{"compound": "Gd₂Mo₃O₁₂(001) surface", "space_group": "C2/m, No. 12", "method": "ML-r2SCAN", "valence band maximum below the vacuum level [eV]": 8.1}
{"compound": "LiHSO₄·H₂O(010) surface", "space_group": "Cc, No. 9", "method": "ML-r2SCAN+rVV10", "valence band maximum below the vacuum level [eV]": 7.7}
{"compound": "CsSr₄LiCaMoO₉(001) surface", "space_group": "P-1, No. 2", "method": "ML-r2SCAN", "valence band maximum below the vacuum level [eV]": 2.7}
{"compound": "C₁₀H₁₀N₄O₂(111) surface", "space_group": "C2/c, No. 15", "method": "ML-r2SCAN", "valence band maximum below the vacuum level [eV]": 5.7}
{"compound": "Li₂CuMoSe₄(100) surface", "space_group": "P-42m, No. 111", "method": "ML-r2SCAN", "valence band maximum below the vacuum level [eV]": 4.4}
{"compound": "Cd₂V₃O₈(10-1) surface", "space_group": "C2/m, No. 12", "method": "ML-r2SCAN", "valence band maximum below the vacuum level [eV]": 4.9}
{"compound": "NaFePtO₄(101) surface", "space_group": "Imma, No. 74", "method": "ML-r2SCAN", "valence band maximum below the vacuum level [eV]": 3.6}
{"compound": "Te₂Se₂O₃(130) surface", "space_group": "C2, No. 5", "method": "ML-r2SCAN", "valence band maximum below the vacuum level [eV]": 5.8}
{"compound": "RbNdS₂(01-12) surface", "space_group": "R-3m, No. 166", "method": "ML-r2SCAN", "remark": "4f levels left out", "valence band maximum below the vacuum level [eV]": 4.8}
{"compound": "FrNa₃Lu₃In₂F₁₈(011) surface", "space_group": "P1, No. 1", "method": "ML-r2SCAN", "valence band maximum below the vacuum level [eV]": 5.2}
{"compound": "C₇H₈MnO₇(001) surface", "space_group": "C2, No. 5", "method": "ML-r2SCAN+rVV10", "valence band maximum below the vacuum level [eV]": 4.4}
{"compound": "BaPbHfTiS₆(001) surface", "space_group": "P2₁/m, No. 11", "method": "ML-r2SCAN+D4", "valence band maximum below the vacuum level [eV]": 5.1}